In place of calculations or measurements, all entries below give a machine-learned model's estimate of what the named method would yield. Some random noise has been added.

ML-estimated HSE predicts the binding energy (positive if they attract) (between neutral defects) for a pair made of substitutional vanadium and substitutional sulfur in Si to be about 1.9 eV.
[ML-estimated HSE] The E_bind (neutral defects, energy cost of separating the pair) for Bi on Sb's site next to Se on Sb's site in zinc-blende GaSb (F-43m) is 0.49 eV.
ML-estimated r2SCAN+rVV10 predicts the relaxed adhesion energy (work per area to split the interface, minimized over which surface keeps the impurity) for barium(110) deposited over B at an areal density of 7.1 nm^-2 on Y-ended yttrium diboride (112̄1) (remark: this method has passed no lab check, and failed one on pairs that react) to be about 1.5 J/m^2.
Property: pair binding energy (positive if bound) for neutral defects; system: the complex formed by Be at a substitutional site and N at a substitutional site in Ge; ML-estimated HSE value: 1.3 eV.
[ML-estimated r²SCAN] The dopant segregation energy for O at an interstitial site at the buried interface of lithium-covered germanium(001) (remark: an idealized interface) is -3.1 eV.
With ML-estimated HSE, the Eb (> 0 is attractive) for neutral defects for a Te substitutional on N neighboring the W interstitial in AlN is 0.1 eV.
In the ML-estimated r²SCAN description of an extra Mo atom between lattice sites at the junction of Hf₅Ge₃ and silicon(111) (remark: an idealized interface), the interfacial segregation energy is -2.7 eV.
For the Ag_Mo substitutional defect and C on the Se sublattice side by side in single-layer molybdenum diselenide (remark: all defects neutral), the pair binding energy expected from ML-estimated HSE is about 1.4 eV.
Going by ML-estimated r²SCAN, the best-site segregation energy for the Hf₅Si₃/SiGe(110) interface with a single In atom replacing Si (remark: an idealized interface) should be about -1.0 eV.
The predicted pair binding energy for neutral pair from neutral constituents (energy cost of separating the pair) for V_Si-F_i in zinc-blende Si0.5Ge0.5 (F-43m, an ordered alloy), using ML-estimated HSE, is 1.98 eV.
The pair binding energy for neutral defects (positive if bound) for a Mn interstitial paired with As-site C in cubic GaAs, according to ML-estimated HSE, is 1.7 eV.
For a substitutional cadmium atom adjacent to a substitutional chlorine atom in silicon, the pairing energy (neutral pair from neutral constituents, isolated defects minus complex) at the ML-estimated HSE level of theory is 2.5 eV.
Checked the ML-estimated r²SCAN relaxed work of separation (cost per unit area of detaching the film, with the impurity on the more favourable face) for the CuPd(110)/tungsten dioxide (100) junction incorporating O at an areal density of 4.5 nm^-2 (remark: not checked against measurements) and got 0.7 J/m^2.
ML-estimated r²SCAN puts the dopant segregation energy for one Ga atom in place of a host Ge atom at the germanium(001) face beneath a layer of CaGe (CrB type) (remark: an idealized interface) at -0.6 eV.
Density functional theory with ML-estimated HSE puts the association energy for neutral defects (energy released on pairing) for Y on Zn's site next to interstitial Au in zinc-blende ZnS (F-43m) at 1.7 eV.
Applied to P occupying one Si site at the plane of contact between diplatinum silicide (ThH2 type) and silicon(111) (remark: an idealized interface), ML-estimated r²SCAN gives the segregation energy (dopant energy at the best interface site minus that inside the semiconductor) as -0.5 eV.
The short answer is that the ML-estimated HSE binding energy (positive if they attract) (between neutral defects) for substitutional Ca on the Ge site next to substitutional Re on the Si site in zinc-blende Si0.5Ge0.5 (F-43m, alloy with ordered site occupancy) is 2.43 eV.
Using ML-estimated r²SCAN, we find that the segregation energy for the Cl interstitial at the buried interface of zirconium-covered germanium(001) (remark: an idealized interface) is about -2.60 eV.
